Machine-learning estimates for real and hypothetical materials:

formula & symmetry & case & theory & remark & result \\
\hline
Sr$_{2}$GaGe$_{3}$ & P6/mmm & - & ML-r2SCAN & - & modulus of elasticity in shear 33.3 GPa \\
CoMn2(Bi2O7)2 & P-1 & (112) surface, from the bulk band edges & ML-HSE06 & - & E$_{vac}$ − E$_{VBM}$ 7.13 eV \\
NbN(100)–GeSe monolayer interface & - & - & ML-r²SCAN+rVV10 with HSE06 band edges & this method failed a lab check & n-type Schottky barrier 0.46 eV \\
AlSe$_{3}$ (2L) & - & - & ML-r²SCAN+rVV10 & this method failed a lab check & work of adhesion 0.284 J/m² \\
GaAs0.5Sb0.5/Al0.5625Ga0.4375As0.375Sb0.625 on InP(001) & - & - & ML-HSE06+SOC & this method failed a lab check & VBM of GaAs$_{0.5}$Sb$_{0.5}$ relative to Al$_{0.5625}$Ga$_{0.4375}$As$_{0.375}$Sb$_{0.625}$ 0.11 eV \\
amorphous Si77Y9Al8B6 oxide & - & - & ML-r²SCAN+rVV10 & a learned potential made the glass & ΔE$_{f}$ -3.03 eV atom⁻¹ \\
Li$_{2}$ThP$_{2}$ & P$\bar{3}$m1 & (0001) surface plane & ML-r2SCAN & - & surface energy σ 0.42 J/m² \\
Ti4CrC5 & I4/m & - & ML-r2SCAN & - & E$_{f}$ -0.75 eV atom⁻¹ \\
K$_{2}$CeSi$_{6}$O$_{15}$ & C2/c & - & ML-r2SCAN & - & modulus of elasticity in shear 32.1 GPa \\
amorphous SiO$_{2}$/HfO$_{2}$ gate stack with 50% Be–50% U oxide dipole layer & - & - & ML-r2SCAN & a learned potential made the glass; this method failed a lab check; the HfO2 is largely crystalline & threshold voltage shift -0.057 V \\
LuCl3 & R-3c & - & ML-r²SCAN, averaged at 300 K, over all directions & - & average effective mass of holes 1.96 m_e \\
Ba$_{4}$Te$_{3}$Se & P2/c & - & ML-HSE06 & - & predicted band-gap energy 2.39 eV \\